Approximate values from a learned model for real and hypothetical materials (not simulated directly)

Within ML-r2SCAN with HSE06 band edges, Se on P's site in BaPt2P3 in P21/c (remark: further charges may be stable) is found to have a trap level Et − Ev (+1/0) of 0.45 eV. A N-on-O substitution in Ag2CuGeO4 in I-4, #82 was studied in ML-r2SCAN with HSE06 band edges (remark: further charges may be stable), where its trap level Et − Ev (+1/0) equals 0.30 eV. A F-site vacancy in Rb2LiAl3F12 in R-3m, #166 was studied in ML-HSE06 (remark: further charges may be stable), where its trap level Et − Ev (+1/0) equals 7.69 eV. Within ML-DD-RSH-CAM, a Cd-on-Na substitution in KNa2YSi6O15 in Imma, #74 (remark: further charges may be stable) is found to have a trap level Et − Ev (+1/0) of 7.84 eV. Within ML-DD-RSH-CAM, an O-site vacancy in CaSbAsO6 in P-31c, #163 (remark: further charges may be stable) is found to have a trap level Et − Ev (+1/0) of 4.08 eV. A Mo-on-vanadium substitution in magnesium pyrovanadate (Mg2V2O7) in P2_1/c, #14 was studied in ML-HSE06 (remark: further charges may be stable), where its trap level Et − Ev (+1/0) equals 3.67 eV. Within ML-DD-RSH-CAM, an O-site vacancy in LaMg4B3PbO12 in Cm, #8 (remark: further charges may be stable) is found to have a trap level Et − Ev (+1/0) of 3.52 eV. Within ML-HSE06, Nd on Cd's site in CdZnSi2P4 in I-4 (remark: further charges may be stable; 4f levels left out) is found to have a trap level Et − Ev (+1/0) of 1.92 eV. F on S's site in BaS3 in P-421m was studied in ML-DD-RSH-CAM (remark: further charges may be stable), where its trap level Et − Ev (+1/0) equals 0.53 eV. Within ML-DD-RSH-CAM, a F-site vacancy in barium hexafluorohafnate (BaHfF6) in Cmme, #67 (remark: further charges may be stable) is found to have a trap level Et − Ev (+1/0) of 8.97 eV. A Sb-on-Ge substitution in ZnGeAsP in Cc, #9 was studied in ML-r2SCAN with HSE06 band edges (remark: further charges may be stable), where its trap level Et − Ev (+1/0) equals 1.31 eV. Within ML-r2SCAN with HSE06 band edges, antisite Zr on the Ba sublattice in Ba2ZrO4 in Pnma, #62 (remark: further charges may be stable) is found to have a trap level Et − Ev (+1/0) of 4.83 eV. Within ML-DD-RSH-CAM, interstitial H in Bi14Mo5O36 in C2, #5 (remark: further charges may be stable) is found to have a trap level Et − Ev (+1/0) of 3.19 eV. Antisite Se on the Cd sublattice in ordered CdS0.5Se0.5 in P-4m2, #115 was studied in ML-r2SCAN+rVV10 with HSE06 band edges (remark: further charges may be stable), where its trap level Et − Ev (+1/0) equals 0.53 eV. Within ML-HSE06, an In-on-Cd substitution in stannite-type Cu2CdGeTe4 (remark: further charges may be stable) is found to have a trap level Et − Ev (+1/0) of 0.69 eV. La on Ba's site in BaRaMg2As10 in R3 was studied in ML-HSE06 (remark: further charges may be stable), where its trap level Et − Ev (+1/0) equals 1.30 eV.